Properties predicted by machine learning for real and hypothetical materials (not simulated directly)

With ML-r2SCAN, we obtain for Mg3HfPt4 [P4/mmm] an imaginary part of the interband dielectric function at 1.25 eV of 28.

With ML-r2SCAN, we obtain for TiNb3Zn [C2/m] an imaginary part of the interband dielectric function at 3 eV of 18.